Bi3BSe6 [Cmc21] by ML-r²SCAN -> universal elastic anisotropy index 0.92
Er3Co9Ge7 [R3m] by ML-r²SCAN -> universal elastic anisotropy index 0.072
YSc5Ru4 [P4/mmm] by ML-r²SCAN -> universal elastic anisotropy index 0.99
Y10Zn5Ag3Au2 [P4/mmm] by ML-r²SCAN -> universal elastic anisotropy index 0.164
ScHf4N5 [R-3m] by ML-r²SCAN -> universal elastic anisotropy index 0.271
Ca2Ir2Ge2N [C2/m] by ML-r²SCAN -> universal elastic anisotropy index 0.92
AuHg3P2 [I4/mmm] by ML-r²SCAN -> universal elastic anisotropy index 3.1
Ta2WTi [P4/mmm] by ML-r²SCAN -> universal elastic anisotropy index 0.071
Hf2NbPt8 [C2/m] by ML-r²SCAN -> universal elastic anisotropy index 0.54
Ac4La4S3O9 [R3m] by ML-r²SCAN+U -> universal elastic anisotropy index 0.40
Sr8SiGe4Pt4Rh8 [P2/m] by ML-r²SCAN -> universal elastic anisotropy index 0.53
Ba5AcSe6 [C2/m] by ML-r²SCAN+rVV10 -> universal elastic anisotropy index 1.55
LaHf4Se8 [R-3m] by ML-r²SCAN+rVV10 -> universal elastic anisotropy index 1.07
La21Mn8Sb7N12 [Fm-3m] by ML-r²SCAN -> universal elastic anisotropy index 0.051
MgRh2Cr [P4/mmm] by ML-r²SCAN -> universal elastic anisotropy index 0.78
Zr5TaIr2 [P-4m2] by ML-r²SCAN -> universal elastic anisotropy index 1.23
NbMgAg6 [P4/mmm] by ML-r²SCAN -> universal elastic anisotropy index 2.17
TiNb2Zr6 [P-1] by ML-r²SCAN -> universal elastic anisotropy index 0.35
C9H4OF4 [P1] by ML-r²SCAN+rVV10 -> universal elastic anisotropy index 4.2
TiW2Zr2 [P4/mbm] by ML-r²SCAN -> universal elastic anisotropy index 0.216
ScTiRu2 [P4/mmm] by ML-r²SCAN -> universal elastic anisotropy index 0.51
CdIn4N4S [P4_332] by ML-r²SCAN+rVV10 -> universal elastic anisotropy index 0.57
Y4Mg6Zn2Co9Ni3 [R3m] by ML-r²SCAN -> universal elastic anisotropy index 0.34
UTeSe [C2/m] by ML-r²SCAN+rVV10 -> universal elastic anisotropy index 1.36
SrRhIrP2 [P3_221] by ML-r²SCAN -> universal elastic anisotropy index 0.39
SrNiSc2 [Cmmm] by ML-r²SCAN -> universal elastic anisotropy index 1.25
HfRhPtO6 [P-31c] by ML-r²SCAN -> universal elastic anisotropy index 0.55
SrLa3Pt2 [Pmc21] by ML-r²SCAN -> universal elastic anisotropy index 0.43
ordered Na0.5Li0.5Au2 [F-43m] by ML-r²SCAN -> universal elastic anisotropy index 0.42
Sr2Ti4Mg3As [P-4m2] by ML-r²SCAN -> universal elastic anisotropy index 1.07
WRhIrAl [I-4m2] by ML-r²SCAN -> universal elastic anisotropy index 0.59
Ge3AsSe6 [P21/m] by ML-r²SCAN+rVV10 -> universal elastic anisotropy index 2.76